ML estimates for materials that may not exist

Compound	Symmetry	Case	Functional	Remark	Result
monolayer arsenene/Ru (10$\bar{1}$0) interface	-	-	ML-r2SCAN+rVV10	-	work of separation without relaxation 3.56 J m⁻²
film of FeNi (001) on BiAlO$_{3}$ (11$\bar{2}$0)	-	-	ML-r2SCAN+rVV10	this method failed a lab check	interfacial work of separation 2.55 J m⁻²
Ca$_{8}$Cr$_{3}$O$_{8}$	C2/m	-	ML-hybrid DFT (HSE06)	-	predicted bandgap 0.28 eV
Ga$_{3}$Ca in contact with a-SiO$_{2}$	-	-	ML-DFT (r2SCAN)	a learned potential made the glass	ideal work of separation with unrelaxed surfaces 1.44 J m⁻²
(Al$_{2}$O$_{3}$)$_{0.653}$(SiO$_{2}$)$_{0.347}$ glass	-	-	ML-DFT (r2SCAN)	a learned potential made the glass	E$_{form}$ -3.07 eV per atom
trirutile NiSb$_{2}$O$_{6}$(100) surface	-	from the bulk band edges	ML-r2SCAN+U	-	ionization energy 8.56 eV
film of TaSi$_{2}$ (10$\bar{1}$0) on HfSiO$_{4}$ (110)	-	-	ML-r2SCAN+rVV10 with HSE06 band edges	this method failed a lab check	barrier height Φ$_{Bn}$ 1.95 eV
Sr$_{2}$HfOBr$_{6}$(010) surface	Cc	from the bulk band edges	ML-hybrid DFT (HSE06)	-	ionization energy 7.87 eV
Co$_{2}$Sb$_{5}$O$_{15}$	P2/c	-	ML-r2SCAN+U	without LO-TO splitting	highest-frequency Γ mode without LO–TO splitting 811 cm-1
Pb(SCN)Cl(011) surface	Pnma	-	ML-DFT (r2SCAN)	-	ionization energy 6.65 eV
Ag (111)/MoC (10$\bar{1}$0) interface	-	-	ML-r2SCAN+rVV10	this method failed a lab check	interfacial work of separation 2.39 J m⁻²
FrIO3	Pmn21	-	ML-DFT (r2SCAN)	-	static ε$_{r}$ 7.6
K2RbMo2O6F3	No. 194	-	ML-DFT (r2SCAN)	-	effective mass of holes 4.8 m₀
non-crystalline Fe$_{62}$Zr$_{9}$Ga$_{6}$P$_{23}$ (at.%)	-	-	ML-DFT (r2SCAN)	a learned potential made the glass	E$_{form}$ -0.27 eV per atom
C$_{13}$H$_{13}$ClN$_{2}$O	P$\bar{1}$	C-site vacancy (VC)	ML-r2SCAN+rVV10 with HSE06 band edges	further charges may be stable	(0/-) acceptor level above the valence band 3.41 eV
Cs$_{2}$RbSr$_{2}$Te$_{2}$O$_{8}$(AsO$_{4}$)	P$\bar{1}$	-	ML-r2SCAN0	-	formation energy per atom -1.92 eV per atom